Calculated results with some random noise added

monoclinic HfO2 (space group P21/c), Ba on Hf's site next to Nb on Hf's site / approximate HSE (remark: the host may rearrange around Ba_Hf–Nb_Hf(+2); a lower state of Ba_Hf–Nb_Hf(+2) may be missing; the host may rearrange around Ba_Hf–Nb_Hf(+1)) / trap level Et − Ev (+2/+1): 0.56 eV